Output of a DFT surrogate (not first-principles results)

## MgAu on AlGaN2(0001)
ML-DFT-r2SCAN results
interface energy per unit area: 1.23 J m⁻²

## LiSmSi (Pnma), (210) surface
ML-DFT-r2SCAN results
work function φ: 3.47 eV

## SrHfO3 (Pnma), interstitial H, in the growth that favours it most
ML-r²SCAN with HSE06 band edges results
remark: further charges may be stable
formation energy for E_F in the middle of the band gap: 1.11 eV

## Ca3O18TiW5 (Im-3m, #229)
ML-DFT-r2SCAN results
formation energy per atom: -2.67 eV per atom

## niobium-germanium(111) (Pm-3n)/lanthanum aluminate (110) (Pm-3m) stack
ML-r²SCAN+rVV10 with HSE06 band edges results
remark: this method failed a lab check
Schottky barrier Φ_n: 0.68 eV

## FO4SnV(001) (P4/n, #85)
ML-r²SCAN+rVV10 results
E_vac − E_VBM: 9.24 eV

## AuF6Fe (P-1, #2)
ML-r²SCAN+U+rVV10 results
remark: without LO-TO splitting
highest phonon wavenumber at q = 0 (without LO–TO splitting): 615 1/cm

## amorphous SiO2/HfO2 with an oxide layer of 75% Ce and 25% Tc
ML-DFT-r2SCAN results
remark: a learned potential made the glass; this method failed a lab check; the HfO2 is largely crystalline
gate threshold voltage shift: -0.452 V

## Bi2Ca4Mg2SnTe3 (P-42m, #111)
ML-r²SCAN+rVV10 results
Drude plasma frequency: 2.16 eV

## Pd2S4SnTl2 (Fmm2, #42)
ML-DFT-HSE06 results
estimated electronic band gap: 1.22 eV

## iridium oxide deposited on germanium(100)
ML-DFT-r2SCAN results
interface energy per unit area: -1.27 J m⁻²

## Pm-3m VRh3(111) on Fddd Ag2SO4(001)
ML-r²SCAN+rVV10 with HSE06 band edges results
remark: this method failed a lab check
Schottky barrier Φ_n: 1.03 eV

## KLaNi4Si4 (P4/mmm, #123)
ML-DFT-r2SCAN results
formation energy per atom: -0.52 eV per atom

## V (P6_3/mmc, #194), isolated Y solute atom
ML-DFT-r2SCAN results
heat of solution with respect to the pure elemental solute: 2.44 eV

## amorphous Al40Ca31Si29 oxide
ML-r²SCAN+rVV10 results
remark: a learned potential made the glass
energy of formation ΔE_f: -3.23 eV per atom

## In2P2Ra (P6_3/mmc, #194)
ML-DFT-HSE06 results
estimated electronic band gap: 0.59 eV

## amorphous P84Ti12N4
ML-DFT-r2SCAN results
remark: a learned potential made the glass
mass per unit volume: 3.42 g/cm³

## B5NaO9Pb (P2_1/c, #14), magnesium substituting for sodium (MgNa), optimal growth conditions for forming the defect
ML-r²SCAN with HSE06 band edges results
remark: further charges may be stable
formation energy for E_F in the middle of the band gap: 0.88 eV

## Cl6NbO4Pr3(21-30) (P6_3/m, #176)
ML-DFT-r2SCAN results
remark: 4f levels left out
E_vac − E_VBM: 8.15 eV

## bismuth oxyselenide (112) (I4/mmm) covered by gallium oxide (01-12) (R-3c)
ML-r²SCAN+rVV10 results
remark: this method failed a lab check
interface separation energy: 0.94 J m⁻²

## Pm-3m NiAl(110) on P21/m HfS3(001)
ML-r²SCAN+rVV10 with HSE06 band edges results
remark: this method failed a lab check
Schottky barrier Φ_n: 0.21 eV

## BaO (Cmce), (001) surface, from the bulk band edges
ML-r²SCAN+rVV10 results
E_vac − E_VBM: 3.25 eV

## amorphous Mg56Si44 oxide
an ML model of a learned potential results
density (d): 2.68 g/cm³

## C8Hf3Mo3Zr3(11-22) (P31m, #157)
an ML model of the study of adsorption in HSE06 (starting from r²SCAN's structures) results
HSE06 ΔE_ads(N): -1.49 eV